monoclinic Ba2SrLaS4 in P2/m
functional: ML-r2SCAN+rVV10
predicted fundamental gap including spin–orbit effects: 0.00 eV

MnAl$_{2}$Po$_{2}$Bi$_{2}$S$_{5}$ in Pm, no. 6
functional: ML-r2SCAN+rVV10
predicted fundamental gap including spin–orbit effects: 0.24 eV

Sr$_{2}$TbLuGa$_{2}$Ir$_{2}$Pd$_{2}$ in P4mm, no. 99
functional: ML-DFT-r2SCAN
remark: 4f levels left out
predicted fundamental gap including spin–orbit effects: 0.00 eV

Sc$_{6}$In$_{4}$Pd$_{5}$Pt$_{15}$ in Cmmm, no. 65
functional: ML-DFT-r2SCAN
predicted fundamental gap including spin–orbit effects: 0.00 eV